| compound | space group | case | theory | remark | result |
|---|---|---|---|---|---|
| amorphous Ga20Se80 | - | - | an ML model of a learned potential | - | mass per unit volume 4.34 g cm⁻³ |
| amorphous La56Al28Mg16 oxide | - | - | ML-r2SCAN+rVV10 | a learned potential made the glass | E-modulus 91 GPa |
| CaCu3Zr4O12 | Im-3, No. 204 | Cu_Zr + Zr_Cu antisite pair, charge: 0 | ML-r²SCAN | - | close anti-site pair energy 1.76 eV |
| YScSe3 | Pnma, No. 62 | - | ML-r2SCAN+rVV10 | - | effective mass of holes 0.51 m_e |